# Approximate values from a learned model (not first-principles results)

a cubic indium phosphide (100)/titanium dioxide (110) [P4₂/mnm] stack was studied in ML-r²SCAN+rVV10 with HSE06 band edges, where its band offset VBM(film) − VBM(substrate) equals 2.44 eV.
R-3m SnSb2Te4(0001) on Pn-3m Cu2O(110) was studied in ML-r²SCAN+rVV10 with HSE06 band edges, where its band offset VBM(film) − VBM(substrate) equals 0.36 eV.